Surrogate-model predictions

{"compound": "RuO2(110) [P42/mnm] grown on LaCd(100) [Pm-3m]", "method": "surrogate r2SCAN+rVV10", "separation work [J/m^2]": 5}
{"compound": "LaPt2(100) [Fd-3m] grown on PbTiO3(100) [Pm-3m]", "method": "surrogate r2SCAN+rVV10", "remark": "this method failed a lab check: work of separation", "separation work [J/m^2]": 2}
{"compound": "NbO(100) [Pm-3m] grown on W5Si3(100) [I4/mcm]", "method": "surrogate r2SCAN+rVV10", "separation work [J/m^2]": 3.1}
{"compound": "YPt3(100) [Pm-3m] grown on ZrSi(010) [Cmcm]", "method": "surrogate r2SCAN+rVV10", "separation work [J/m^2]": 4.7}
{"compound": "ThRh3(100) [Pm-3m] grown on Ba3TiS5(001) [I4/mcm]", "method": "surrogate r2SCAN+rVV10", "remark": "this method failed a lab check: work of separation", "separation work [J/m^2]": 1.7}
{"compound": "Pt3Sn(111)/Ga2O3(11−20) (corundum structure) stack", "method": "surrogate r2SCAN+rVV10", "remark": "this method failed a lab check: a work of adhesion's change between two substrates", "ideal work of separation (W_sep) [J/m^2]": 1.3}
{"compound": "Pnma LaInO3(100) on Fm-3m Li2Se(110)", "method": "surrogate r2SCAN+rVV10", "separation work [J/m^2]": 1.3}
{"compound": "PdCu3(111) [Pm-3m] grown on Cs(110) [Im-3m]", "method": "surrogate r2SCAN+rVV10", "separation work [J/m^2]": 1.1}
{"compound": "Pm-3m KMgF3(100) on P-62m CaP(10-10)", "method": "surrogate r2SCAN+rVV10", "separation work [J/m^2]": 0.9}
{"compound": "V(110) [Im-3m] grown on Ti6Ge5(010) [Ibam]", "method": "surrogate r2SCAN+rVV10", "separation work [J/m^2]": 4.3}
{"compound": "LuTaO4(010) [P2/c] grown on RbLuS2(0001) [R-3m]", "method": "surrogate r2SCAN+rVV10", "separation work [J/m^2]": 0.3}
{"compound": "InS(010) [Pnnm] grown on FeF2(101) [P42/mnm]", "method": "surrogate r2SCAN+rVV10", "separation work [J/m^2]": 1}
{"compound": "NdTe(100) [Fm-3m] grown on MnSb(10-10) [P63/mmc]", "method": "surrogate r2SCAN+rVV10", "separation work [J/m^2]": 1}
{"compound": "Sr(001)/V2C(110) (ζ-Fe2N type) stack", "method": "surrogate r2SCAN+rVV10", "remark": "this method has passed no lab check, and failed one on pairs that react", "ideal work of separation (W_sep) [J/m^2]": 2}
{"compound": "Sr(111)/MoSi2(110) (molybdenum disilicide type) stack", "method": "surrogate r2SCAN+rVV10", "remark": "this method has passed no lab check, and failed one on pairs that react", "ideal work of separation (W_sep) [J/m^2]": 1.6}
{"compound": "Fm-3m Co2MnGe(100) on Fm-3m Co2MnSi(110)", "method": "surrogate r2SCAN+rVV10", "separation work [J/m^2]": 4.6}
{"compound": "Fm-3m Ir2P(110) on P63/mmc SrAgP(10-10)", "method": "surrogate r2SCAN+rVV10", "remark": "this method failed a lab check: work of separation", "separation work [J/m^2]": 1.8}
{"compound": "Sr3SnO(100) [Pm-3m] grown on YGa2(0001) [P6/mmm]", "method": "surrogate r2SCAN+rVV10", "separation work [J/m^2]": 1.8}
{"compound": "P6/mmm ThNi2(10-10) on Pbcn W2C(101)", "method": "surrogate r2SCAN+rVV10", "separation work [J/m^2]": 5}
{"compound": "Pt(100) [Fm-3m] grown on SnF4(001) [I4/mmm]", "method": "surrogate r2SCAN+rVV10", "remark": "this method failed a lab check: work of separation", "separation work [J/m^2]": 0.4}
{"compound": "CaCl2(100) [Pnnm] grown on PbSe(100) [Fm-3m]", "method": "surrogate r2SCAN+rVV10", "separation work [J/m^2]": 0.4}
{"compound": "PrPt2(110) [Fd-3m] grown on WSi2(001) [I4/mmm]", "method": "surrogate r2SCAN+rVV10", "separation work [J/m^2]": 3.6}
{"compound": "P6/mmm LaGa2(0001) on Pm-3m AuZn(100)", "method": "surrogate r2SCAN+rVV10", "separation work [J/m^2]": 2.6}
{"compound": "CoAl(110) on NaF(110) (rock salt structure)", "method": "surrogate r2SCAN+rVV10", "remark": "this method failed a lab check: a work of adhesion's change between two substrates", "ideal work of separation (W_sep) [J/m^2]": 0.6}
{"compound": "RuO2(110) [P42/mnm] grown on NbN(10-10) [P-6m2]", "method": "surrogate r2SCAN+rVV10", "separation work [J/m^2]": 1.6}
{"compound": "AgMg(110)/SrO-ended SrTiO3(001) (cubic perovskite type) stack", "method": "surrogate r2SCAN+rVV10", "remark": "this method failed a lab check: a work of adhesion's change between two substrates", "ideal work of separation (W_sep) [J/m^2]": 0.8}
{"compound": "ZrRh3(100) [Pm-3m] grown on Ta4AlC3(0001) [P63/mmc]", "method": "surrogate r2SCAN+rVV10", "separation work [J/m^2]": 5.9}
{"compound": "NbPd3(112) [I4/mmm] grown on BaCu2O2(100) [I41/amd]", "method": "surrogate r2SCAN+rVV10", "remark": "this method failed a lab check: work of separation", "separation work [J/m^2]": 2.3}
{"compound": "Pm-3m NiAl(110) on F-43m InSb(110)", "method": "surrogate r2SCAN+rVV10", "remark": "this method failed a lab check: work of separation", "separation work [J/m^2]": 1.3}
{"compound": "Ag(111) [Fm-3m] grown on Nb2O5(100) [C2/c]", "method": "surrogate r2SCAN+rVV10", "remark": "this method failed a lab check: work of separation", "separation work [J/m^2]": 0.7}
{"compound": "F-43m CdTe(100) on Fm-3m CdO(100)", "method": "surrogate r2SCAN+rVV10", "separation work [J/m^2]": 0.6}
{"compound": "ZnSe2(110) [Pa-3] grown on AgInTe2(110) [I-42d]", "method": "surrogate r2SCAN+rVV10", "separation work [J/m^2]": 0.7}